These calculated values have been blurred a little, so none is exact

Compound	Space group	System	Functional	Remark	Result
theta-Al$_{2}$O$_{3}$	C2/m, monoclinic	nearest-neighbor $\mathrm{Si_{Al}}$–$\mathrm{Hf_{Al}}$ pair	approximate HSE06 hybrid DFT	-	pair binding energy for $\mathrm{Hf_{Al}}^{-1}$ + $\mathrm{Si_{Al}}^{+1}$ -> ($\mathrm{Hf_{Al}}$-$\mathrm{Si_{Al}}$)$^{0}$ (positive = bound) 1.22 eV
wurtzite GaN	P63mc	Cd on Ga's site next to Si on Ga's site	approximate HSE06 hybrid DFT	-	pair binding energy for $\mathrm{Cd_{Ga}}^{-1}$ + $\mathrm{Si_{Ga}}^{+1}$ -> ($\mathrm{Cd_{Ga}}$-$\mathrm{Si_{Ga}}$)$^{0}$ (positive = bound) 1.05 eV
HfZrO$_{4}$	Pc, monoclinic	nearest-neighbor $\mathrm{H_{i}}$–$\mathrm{Si_{Hf}}$ pair, an ordered alloy	approximate HSE06 hybrid DFT	-	pair binding energy for Fermi level at the host's own trapped hole's level (positive = bound) 0.29 eV
rhombohedral LaAlO$_{3}$	-	interstitial zirconium ($\mathrm{Zr_{i}}$) diffusion, 4+ charge state	approximate HSE06 hybrid DFT	In r2SCAN a form with the displaced host atom further from the guest, or the host further rearranged, lies up to 0.5 eV below the lowest compact form	3D migration energy barrier E$_{m}$ 3.45 eV
4H-SiC	-	interstitial chromium ($\mathrm{Cr_{i}}$) diffusion, neutral charge state	approximate r2SCAN meta-GGA	At the highest saddle the closed shell isn't the lowest electronic state; If the spin changes on the way, to 2 unpaired electrons, the barrier in r2SCAN in the smaller cell could be as low as 3.01 eV; If the spin changes on the way, to 4 unpaired electrons, the barrier in r2SCAN could be as low as 2.60 eV; If the spin changes on the way, to 4 unpaired electrons, the barrier in HSE06 could be as low as 2.50 eV	migration energy in the (0 0 1) plane 2.93 eV
alpha-SnO	P4/nmm, tetragonal	nearest-neighbor $\mathrm{K_{Sn}}$–$\mathrm{Ga_{Sn}}$ pair	approximate HSE06 hybrid DFT	-	pair binding energy for neutral defects (positive = bound) 0.97 eV
rutile TiO$_{2}$	-	titanium-vacancy-assisted migration of titanium-site indium, 5- charge state	approximate r2SCAN meta-GGA	The guest and the vacancy have formal charges of one sign, so they may repel, and be kept together only by the definition	3D migration energy barrier E$_{m}$ 1.42 eV
cubic diamond (C)	-	nearest-neighbor $\mathrm{Sn_{C}}$–$\mathrm{O_{C}}$ pair	approximate HSE06 hybrid DFT	-	pair binding energy for $\mathrm{O_{C}}^{0}$ + $\mathrm{Sn_{C}}^{0}$ -> ($\mathrm{O_{C}}$-$\mathrm{Sn_{C}}$)$^{0}$ (positive = bound) 3.84 eV
CdTe	F-43m	H migration by the interstitial mechanism, zinc-blende, charge +1	approximate HSE06 hybrid DFT	-	3D migration energy barrier E$_{m}$ 0.35 eV
wurtzite ZnO	-	nearest-neighbor $\mathrm{V_{O}}$–$\mathrm{V_{O}}$ pair	approximate HSE06 hybrid DFT	-	pair binding energy for $\mathrm{V_{O}}^{0}$ + $\mathrm{V_{O}}^{+2}$ -> ($\mathrm{V_{O}}$-$\mathrm{V_{O}}$)$^{+2}$ (positive = bound) 0.69 eV
diamond cubic Si	Fd$\bar{3}$m, cubic	nearest-neighbor $\mathrm{Cl_{i}}$–$\mathrm{S_{Si}}$ pair	approximate HSE06 hybrid DFT	-	pair binding energy for neutral defects (positive = bound) 2.32 eV
wurtzite AlN	-	interstitial magnesium ($\mathrm{Mg_{i}}$) diffusion, 2+ charge state	approximate r2SCAN meta-GGA	-	migration energy in the (0 0 1) plane 1.86 eV
zincblende BN	-	interstitial lithium ($\mathrm{Li_{i}}$) diffusion, 1+ charge state	approximate HSE06 hybrid DFT	-	3D migration energy barrier E$_{m}$ 1.95 eV
m-HfO$_{2}$	-	nearest-neighbor $\mathrm{Cu_{i}}$–$\mathrm{Sn_{Hf}}$ pair	approximate HSE06 hybrid DFT	-	pair binding energy for $\mathrm{Sn_{Hf}}^{0}$ + $\mathrm{Cu_{i}}^{+1}$ -> ($\mathrm{Sn_{Hf}}$-$\mathrm{Cu_{i}}$)$^{+1}$ (positive = bound) 0.21 eV
zincblende GaP	-	nearest-neighbor $\mathrm{V_{P}}$–$\mathrm{Mg_{Ga}}$ pair	approximate HSE06 hybrid DFT	v_P can rearrange into a lower defect	pair binding energy for $\mathrm{Mg_{Ga}}^{-1}$ + $\mathrm{V_{P}}^{-2}$ -> ($\mathrm{Mg_{Ga}}$-$\mathrm{V_{P}}$)$^{-3}$ (positive = bound) 0.05 eV
rutile GeO$_{2}$	-	nearest-neighbor $\mathrm{V_{O}}$–$\mathrm{V_{Ge}}$ pair	approximate HSE06 hybrid DFT	v_Ge–v_O can rearrange into a lower defect	(-2/-1) defect level above the top of the valence band 1.44 eV